Compound & Symmetry & System & Theory & CBM effective mass [m_e] \\
\hline
N6H6BFO2 & P2_1/c & - & ML-r²SCAN+rVV10 & 7 \\
Rb2AuIBr6 & P2_1/c & - & ML-r²SCAN+rVV10 & 0.7 \\
C16H6Se6 & C2/c & - & ML-r²SCAN+rVV10 & 2.4 \\
RbSr2IO6 & R-3 & - & ML-DFT (r2SCAN) & 0.6 \\
RbKAc2O4 & Cmcm & - & ML-DFT (r2SCAN) & 0.5 \\
CsNaAg2Cl4 & I222 & - & ML-r²SCAN+rVV10 & 0.5 \\
NH4BeCl3 & P1 & - & ML-r²SCAN+rVV10 & 0.5 \\
RbReCl4 & Cmcm & - & ML-r²SCAN+rVV10 & 10 \\
(NH3)2·H2O & P2_1/c & - & ML-r²SCAN+rVV10 & 0.6 \\
Cs2CuF4 & Cm & - & ML-r²SCAN+rVV10 & 18 \\
K2Nb2OF10 & P2_1/c & - & ML-DFT (r2SCAN) & 42 \\
In2SiS5 & C2/m & - & ML-r²SCAN+rVV10 & 0.4 \\
Mg2CdZn2S5 & Imm2 & - & ML-r²SCAN+rVV10 & 0.24 \\
C3H8N10O & P1 & - & ML-r²SCAN+rVV10 & 9 \\
La6N3O4Br & C2 & - & ML-DFT (r2SCAN) & 1.1 \\
LiSr3VO6 & P4 & - & ML-DFT (r2SCAN) & 5 \\
HAuBr4 & P2_1/c & - & ML-r²SCAN+rVV10 & 1.0 \\
CaCuAlF6 & P4_2nm & - & ML-DFT (r2SCAN) & 0.6 \\
O10H12N2 & Cc & - & ML-r²SCAN+rVV10 & 13 \\
Ca5CdO6 & C2/m & - & ML-DFT (r2SCAN) & 0.5 \\
Si2Ag4H2O7 & P-1 & - & ML-DFT (r2SCAN) & 0.6 \\
Rb2CuHgBr6 & C2/m & - & ML-r²SCAN+rVV10 & 6 \\
ZnBeSe2 & Cm & - & ML-DFT (r2SCAN) & 0.26 \\
K2NiF4 & Cmmm & - & ML-r²SCAN+U & 10 \\
NaClO2 & C2/c & - & ML-DFT (r2SCAN) & 1.1 \\
C10H7F3N2O2 & P21 & - & ML-r²SCAN+rVV10 & 7 \\
ordered Hg0.5Zn0.5Te & Cm & - & ML-r²SCAN+rVV10 & 0.06 \\
Ba2EuRuO6 & C2/m & - & ML-DFT (r2SCAN) & 5 \\
VPO4 & P2/c & carriers: electrons & ML-HSE06 with spin-orbit coupling where it matters, over all directions & 6 \\
Tl2ReAg4Te2O9 & C2/m & - & ML-r²SCAN+rVV10 & 0.9 \\
Ba3NiTa2O9 & P-3m1 & - & ML-r²SCAN+U & 1.3 \\
BaGaON & Pca2_1 & - & ML-DFT (r2SCAN) & 0.4 \\